Rough figures, taken from calculations and perturbed at random

α-quartz SiO2, Ge on Si's site next to interstitial Li | approximate HSE06 (remark: the host may rearrange around Li_i(-1)) | binding energy when E_F lies at the conduction band's bottom: 2.14 eV
bixbyite Y2O3, N on O's site next to a vacancy of Y | approximate HSE06 | Fermi-level-dependent binding energy at mid-gap: 1.05 eV
monoclinic HfO2, nearest-neighbor pair of Sc replacing a Hf atom and Sc on the Hf site | approximate HSE06 | fixed-charge binding energy for Sc_Hf(-1) + Sc_Hf(-1) → Sc_Hf–Sc_Hf(-2): -0.24 eV
hexagonal La2O3 (P-3m1), Sr occupying one La site with an interstitial H atom as its nearest neighbour | approximate HSE06 | binding energy (positive if they attract) (between neutral defects): 4.85 eV
zinc-blende GaAs, Mg_Ga-Zn_Ga pair | approximate HSE06 | binding energy when E_F lies at mid-gap: -0.15 eV
rutile SnO2, In on Sn's site next to Sb on Sn's site | approximate HSE06 | binding energy, neutral complex from neutral partners: 2.9 eV
HfZrO4 (Pc), complex of a vacant O site and Sr at a site normally held by Hf at nearest-neighbour separation, an ordered alloy | approximate HSE06 | binding energy of the 0 complex: 1.66 eV
SiGe, ordered as zinc blende (the real alloy is random), missing Si atom paired with a V_Si vacancy | approximate HSE06 (remark: v_Si–v_Si(-2) can rearrange into a lower defect; v_Si–v_Si can rearrange into a lower defect) | binding energy with the Fermi level at the conduction band's bottom: -0.23 eV
wurtzite GaN, nearest-neighbour pair of a single Cd atom replacing Ga and the Mn_Ga substitutional defect | approximate HSE06 | binding energy at E_F = the conduction band's bottom: -0.25 eV
rhombohedral LaAlO3 (R-3c), F on O's site next to a vacancy of La | approximate HSE06 | fixed-charge binding energy for F_O(+1) + v_La(0) → F_O–v_La(+1): 0.09 eV
4H-SiC (P63mc), first-neighbour pair formed by As occupying one Si site and substitutional Sc on the Si site | approximate HSE06 | binding energy for E_F pinned at mid-gap: 0.15 eV
wurtzite AlN (P63mc), O on N's site next to Si on Al's site | approximate HSE06 | binding energy, neutral complex from neutral partners: 2.27 eV
α-Al2O3, single Zr atom replacing Al and Zn occupying one Al site side by side | approximate HSE06 | binding energy (positive if they attract) (Zn_Al(-1) + Zr_Al(+1) → Zn_Al–Zr_Al(0)): 0.23 eV
β-Ga2O3, Zn on the Ga sublattice in the first coordination shell of the C-on-O substitution | approximate HSE06 | binding energy for E_F pinned at the conduction band's bottom: -1.08 eV
zinc-blende GaP (F-43m), Mg substituting for Ga and substitutional O on the P site on neighbouring sites | approximate HSE06 | binding energy at E_F = the conduction band's bottom: 0.95 eV
hexagonal BN, Mg_B substitution paired with substitutional Si on the B sublattice | approximate HSE06 | binding energy of the neutral pair: 3.05 eV
zinc-blende InP, empty In lattice site paired with the Sn_In substitutional defect at nearest-neighbour distance | approximate HSE06 (remark: Sn_In–v_In(0) can rearrange into a lower defect; Sn_In–v_In can rearrange into a lower defect; v_In can rearrange into a lower defect) | binding energy (positive if they attract) (Sn_In(+1) + v_In(-1) → Sn_In–v_In(0)): 0.41 eV
c-BAs, Si on B's site next to a vacancy of B | approximate HSE06 | binding energy (positive if they attract) (between neutral defects): 2.17 eV
c-Si, Al_Si substitutional defect adjacent to one H atom in an interstitial position | approximate HSE06 | complex binding energy with E_F at the valence band's top: 0.99 eV
monoclinic ZrO2, Al_Zr-C_O pair | approximate HSE06 | pair binding energy at total charge +2: 2.65 eV
cubic Sc2O3, nearest-neighbour pair of F occupying one O site and the N_O substitutional defect | approximate HSE06 | pair binding energy at total charge +1: 0.23 eV
rutile GeO2, first-neighbour pair formed by F at a site normally held by O and one F atom in place of a host O atom | approximate HSE06 | binding energy, neutral complex from neutral partners: -0.64 eV
tetragonal SrTiO3, substitutional aluminum on the titanium sublattice paired with a magnesium atom occupying a titanium site | approximate HSE06 (remark: sensitive to the host's soft mode; the perfect host can distort, which the reference lacks; the host may rearrange around Mg_Ti(0)) | binding energy (positive if they attract) (Al_Ti(-1) + Mg_Ti(0) → Al_Ti–Mg_Ti(-1)): -0.03 eV